## Na₂ZnGe₂S₆ [Cc, no. 9]
ML-r2SCAN shifted to the HSE06 gap results
long-wavelength index of refraction: 2.1

## Pd₃V₂S₈ [P3̄m1, no. 164]
ML-r2SCAN+rVV10 results
Debye temperature from the mean lattice vibrational frequency: 465 K

## NbSeBr [R3m, no. 160]
ML-r2SCAN results
electron DOS effective mass: 5 mₑ

## Ir₄Ni₁₅Zn [P4/mmm, no. 123]
ML-r2SCAN results
current spin polarisation P: 38 %

## Mg8Zn2Pt [Immm]
ML-r2SCAN results
ε″ (interband, 1.5 eV): 27

## LaSc₄Ge₅ [P4/mmm, no. 123]
ML-r2SCAN results
ε″(633 nm): 18

## SrRhPdSn₂ [P4/nmm, no. 129]
ML-r2SCAN results
CIELAB lightness L*: 81

## Ho₃Ta₅Ti₃As₂O₂₆ [P3̄m1, no. 164]
ML-r2SCAN results
hole density-of-states effective mass: 6 mₑ

## ZrW₂SnC₂ [P6₃/mmc, no. 194]
ML-r2SCAN results
net magnetic moment μ: 0.00 μB per atom

## Mg₈Sn [I4/mmm, no. 139]
ML-r2SCAN results
Fermi velocity vF (rms): 10 ×10⁵ m/s

## Sn4TeSe2S [P2/m]
ML-r2SCAN+rVV10 results
average sound velocity: 2.5 km s⁻¹

## NaTl₂TaSe₄ [I4̄2m, no. 121]
ML-r2SCAN+rVV10 results
estimated band gap with SOC: 2.1 eV